Machine-learning estimates for materials that may not exist (not first-principles results):

According to ML-r²SCAN, Ta₄ScN (space group P3̄m1, no. 164) has a compression modulus of 191 GPa.
According to ML-r²SCAN, Mg₂Zr₈InNi₄ (space group Pmma, no. 51) has a compression modulus of 102 GPa.
At the ML-r2SCAN+U level, YCo(BO₃)₂ (space group P3̄1c, no. 163) shows a compression modulus of 189 GPa.
According to ML-r2SCAN+rVV10, CuAsTeSe (space group Pmc2₁, no. 26) has a compression modulus of 41.7 GPa.
At the ML-r²SCAN level, Ca₄Sc₃InCu₂Ag₂ (space group P4mm, no. 99) shows a compression modulus of 48.2 GPa.
According to ML-r2SCAN+rVV10, K₃Ta(O₂)₄ (space group I4̄2m, no. 121) has a compression modulus of 45.5 GPa.
At the ML-r²SCAN level, FeCo4Pt2Ga (space group P4/mmm) shows a compression modulus of 204 GPa.
According to ML-r²SCAN, ScPtAl₄ (space group Cmcm, no. 63) has a compression modulus of 112 GPa.